Estimates, from a fitted model

Columns: ML-estimated resistivity [μΩ cm]; ML-estimated Debye temperature [kelvin]
TaTe, 199 180
Cr2Ga2O, 131 380
Co2Ge0.3C0.7, 76 440
Li4Os3Si, 74 310
Fe9Ge4Tb, 130 380
LaHfTiNbC4, 70 540
Hf4Pd2O, 282 180
Ta0.03Mo0.97, 6.0 450
YbRhSb, 109 220
CoLuP2, 66 400
CeMn3, 219 270
AlSn, 26.6 270
Ti2Pt, 64 340
HfTiRuC, 58 380
CaIr, 20.5 230
CeZn3Ni2, 31.5 310
Zn3N [P6322], 47.2 330
Sc3In3Ru2, 34.7 290
PdSr2, 31.0 170
Ta2Si [I4/mcm], 52 390
HfIr, 21.7 230
BaIr1.98Pd0.02Al9, 27.3 380
PrFe4Bi12, 222 170
Au2Rh0.3804Pb0.5706, 35.2 150
Ge1.84Ni6P1.16, 39.4 360
PdRhS2, 60 300
Ti6Ag16Pd7, 34.0 250
ZrGeHg2, 32.9 220
LuInAu, 45.7 210
YTiBi, 138 220
Co2NiSe4, 277 290
Ti0.5Zn0.5Co, 19.5 500